# Estimates from a network trained on simulations for real and hypothetical materials (not calculations)

Task: estimate the ML-r2SCAN+U result for the (110) surface of WTaO5 in C2/c (from the bulk band edges).
Answer: VBM depth below vacuum 6.7 eV

Task: estimate the ML-HSE06 with spin–orbit coupling result for the InAs0.25P0.75/In0.75Al0.25As heterojunction grown on InP(001) (remark: this method failed a lab check).
Answer: valence band offset of InAs0.25P0.75 with respect to In0.75Al0.25As -0.2 eV

Task: estimate the ML-r2SCAN+rVV10 result for the (013) surface of KRb6NaSn2Bi2Au4 in P-1.
Answer: VBM depth below vacuum 2.3 eV

Task: estimate the ML-r2SCAN meta-GGA result for SnIn3Mn6Zr9Ca2 in Cm.
Answer: ħω_p 1.6 eV

Task: estimate the ML-r2SCAN meta-GGA result for Cd2MgNa14Sb4O20 in P-3.
Answer: m_h 12 m₀

Q: What does ML-r2SCAN meta-GGA give for Cd2CuO6 in P-31m?
A: The bulk elastic modulus is 132 GPa.

Q: What does ML-r2SCAN and r2SCAN+rVV10 give for Ba5OS4 in I4?
A: The static k value is 20.

Task: estimate the ML-r2SCAN+rVV10 result for Li2Ba10CsSb3As6 in R3m.
Answer: estimated electronic band gap 0.6 eV

Task: estimate the ML-r2SCAN meta-GGA result for amorphous Sb28As21P11Se40 (remark: a learned potential made the glass).
Answer: static relative permittivity 23

Task: estimate the ML-r2SCAN meta-GGA result for amorphous Mo74Si26 (remark: a learned potential made the glass).
Answer: dens. 8.6 g/cm^3

Task: estimate the ML-DD-RSH-CAM with spin-orbit coupling result for potassium metaphosphate (KPO3) in P21/c.
Answer: estimated electronic band gap 10.3 eV

Task: estimate the ML-HSE06 hybrid DFT result for Zr on Po's site in PoO2 in Fm-3m (remark: further charges may be stable).
Answer: transition level ε(+/0) measured from the VBM 0.6 eV

Q: What does ML-r2SCAN with hybrid band edges give for the a-Hf0.9La0.1O1.95/Ge heterojunction (remark: a learned potential made the glass; this method failed a lab check)?
A: The conduction-edge offset (barrier for electrons) is 2.7 eV.

Task: estimate the ML-HSE06 with spin–orbit coupling result for the GaAs/In0.75Al0.0625Ga0.1875As heterojunction grown on GaAs(001) (remark: this method failed a lab check).
Answer: conduction band offset of In0.75Al0.0625Ga0.1875As with respect to GaAs -0.5 eV

Task: estimate the ML-r2SCAN meta-GGA result for Sn2BeSi2O7 in P-421m.
Answer: conduction-band effective mass 0.8 m₀

Q: What does an ML model of a dielectric-dependent hybrid with spin–orbit coupling give for β-Al0.25In0.5Ga1.25O3/β-Al1.5Ga0.5O3 on β-Al0.75In0.5Ga0.75O3(010) (remark: this method failed a lab check)?
A: The conduction band offset of β-Al1.5Ga0.5O3 with respect to β-Al0.25In0.5Ga1.25O3 is 1.6 eV.

Q: What does ML-r2SCAN+rVV10 give for the (111) surface of manganese telluride (MnTe) in Fm-3m (from the bulk band edges)?
A: The VBM depth below vacuum is 5.5 eV.

Task: estimate the ML-r2SCAN meta-GGA result for RhPtAgO4 in Imma.
Answer: m_h 3 m₀

Q: What does ML-r2SCAN+rVV10 with HSE06 band edges give for the SnO2(101) (rutile structure)–Cr(110) interface?
A: The n-type Schottky barrier height is -0.4 eV.

Q: What does ML-r2SCAN+rVV10 give for amorphous Ti oxynitride with 20% N (remark: a learned potential made the glass)?
A: The dens. is 4.1 g/cm^3.

Q: What does ML-r2SCAN+rVV10 with HSE06 band edges give for the monoclinic ZrSe3(001)/tetragonal CuGaS2(101) heterojunction?
A: The valence band offset of ZrSe3 with respect to CuGaS2 is -0.1 eV.

Task: estimate the ML-r2SCAN with HSE06 band edges result for a Fe3Pt contact to 4H-SiC(0001) (remark: this method failed a lab check).
Answer: n-type Schottky barrier height 1.5 eV

Q: What does an ML model of a dielectric-dependent hybrid with spin–orbit coupling give for KNb0.75Sb0.25O3/AgTaO3 on SrHfO3(001) (remark: this method failed a lab check)?
A: The conduction band offset of AgTaO3 with respect to KNb0.75Sb0.25O3 is 0.7 eV.

Task: estimate the ML-r2SCAN+U result for Ti2InLiO6 in R3.
Answer: rigidity modulus 74 GPa